formula; functional; remark; energy of formation [eV per atom]
a-HfAlOxNy (Hf:Al = 88:12, O:N = 75:25); ML-r2SCAN+rVV10; a learned potential made the glass; -3.14
a-Ga30Ge22Se48; ML-r2SCAN+rVV10; a learned potential made the glass; -0.36
a-AlSiOxNy (Al:Si = 55:45, O:N = 60:40); ML-r2SCAN+rVV10; a learned potential made the glass; -2.27
a-Te0.63Ti0.37O2; ML-r2SCAN+rVV10; a learned potential made the glass; -1.88
amorphous Fe63B19Hf18; ML-DFT (r2SCAN); a learned potential made the glass; -0.05
amorphous B43Si25Sn16Ni16 oxide; ML-r2SCAN+rVV10; a learned potential made the glass; -2.37
a-Al0.55Y0.24Zr0.21O1.605; ML-r2SCAN+rVV10; a learned potential made the glass; -3.49
a-Si0.69Ga0.31O1.845; ML-r2SCAN+rVV10; a learned potential made the glass; -2.65
amorphous Ti37B36La27 oxide; ML-r2SCAN+rVV10; a learned potential made the glass; -3.23
a-P0.41Na0.21Zr0.21Al0.17O1.805; ML-r2SCAN+rVV10; a learned potential made the glass; -2.90
a-Si0.97Zn0.03O1.97; ML-r2SCAN+rVV10; a learned potential made the glass; -2.95
a-In13S87; ML-r2SCAN+rVV10; a learned potential made the glass; -0.10
a-C–H (86 at.% C and 14 at.% H, 2.646 g/cc); ML-r2SCAN+rVV10; a learned potential made the glass; 0.50
amorphous Fe72B15Cr7Si6; ML-DFT (r2SCAN); a learned potential made the glass; 0.05
a-Si0.71W0.16Na0.13O1.965; ML-r2SCAN+rVV10; a learned potential made the glass; -2.76
amorphous Si75Hf17Ti8 oxynitride with 20% N; ML-r2SCAN+rVV10; a learned potential made the glass; -2.66